Neural-network predictions for materials that may not exist (not calculations).

ML-r²SCAN+rVV10 run on Re2H15RuC15Cl6 (#11) finished: formation energy = -0.31 eV/atom
ML-r2SCAN meta-GGA run on La3Al on top of ZrO2 (remark: a learned potential made the glass) finished: unrelaxed work of separation = 3.66 J/m²
ML-r2SCAN meta-GGA run on FeNb9Ga2 (P4/mmm) finished: plasma frequency = 3.08 eV
ML-r2SCAN meta-GGA run on Ag2Cs3LiO21P6Sr3 (#26) finished: electron effective mass = 0.62 m_e
ML-r²SCAN+rVV10 run on Al-terminated 211 MAX-structured Ti2AlC (0001) with a Sb (0001) overlayer (remark: this method failed a lab check) finished: work of separation = 0.81 J/m²
ML-r2SCAN meta-GGA run on Au2InSbTe4 (#49) finished: formation energy = -0.15 eV/atom
ML-r2SCAN meta-GGA run on LaNiPd2 (#129), (101) surface plane finished: surface energy = 1.16 J/m2
ML-HSE06 hybrid DFT run on KTaO3 (potassium tantalum oxide) (#2) finished: electronic permittivity = 3.16